Machine-learning estimates, not calculations

surrogate r2SCAN+rVV10 predicts that a tetragonal AgLaOS(001)/hexagonal MoS2(0001) stack has a work of separation of 0.76 J/m^2.
surrogate r2SCAN+rVV10 gives P-6m2 TaN(11-20) on I-4 Ti3Ge(110) a work of separation of 4.07 J/m^2.
surrogate r2SCAN+rVV10 gives a tetragonal InGaAs2(112) [zincblende (110)]/hexagonal InGaO3(0001) stack a work of separation of 1.4 J/m^2.
surrogate r2SCAN+rVV10 predicts that I4/mmm La2O2Te(101) on Pm-3m KZnF3(100) has a work of separation of 1.24 J/m^2.
surrogate r2SCAN+rVV10 gives Fm-3m VH2(110) on Pmmn Cu3Al(001) a work of separation of 2.77 J/m^2.
surrogate r2SCAN+rVV10 predicts that the Pt(111)/ζ-Fe2N-type W2C(101) interface (remark: this method has passed no lab check, and failed one on pairs that react) has a work of separation of 4.49 J/m^2.
surrogate r2SCAN+rVV10 gives P21/c MoO2(10-1) on P63/mmc Re(10-11) a work of separation of 3.47 J/m^2.
surrogate r2SCAN+rVV10 gives a hexagonal ScB2(11-20)/hexagonal TaB2(10-11) stack a work of separation of 2.97 J/m^2.
surrogate r2SCAN+rVV10 predicts that Pm-3m RuAl(110) on P63/mmc Ho(10-11) has a work of separation of 3.52 J/m^2.
surrogate r2SCAN+rVV10 gives an α-Pa(110)/fcc Cu(111) stack a work of separation of 3.59 J/m^2.
surrogate r2SCAN+rVV10 gives Pm-3m TbHg(100) on Pm-3n Nb3Ge(111) a work of separation of 3.15 J/m^2.
surrogate r2SCAN+rVV10 gives a rhombohedral Y2C(10-14)/CaFe2O4-type SrIn2O4(001) stack (remark: this method failed a lab check: work of separation) a work of separation of 1.78 J/m^2.
surrogate r2SCAN+rVV10 gives an orthorhombic TiSi(210)/tetragonal AgTaF6(001) stack (remark: this method failed a lab check: work of separation) a work of separation of 1.1 J/m^2.
surrogate r2SCAN+rVV10 gives a tetragonal TiSb2(101)/orthorhombic TiSi(001) stack a work of separation of 1.89 J/m^2.
surrogate r2SCAN+rVV10 gives a B2 TiTc(100)/SnSe(100) [Pnma] stack (remark: this method failed a lab check: work of separation) a work of separation of 2.53 J/m^2.
surrogate r2SCAN+rVV10 gives P4/mmm MnGa(001) on P6/mmm YGa2(11-20) a work of separation of 2.9 J/m^2.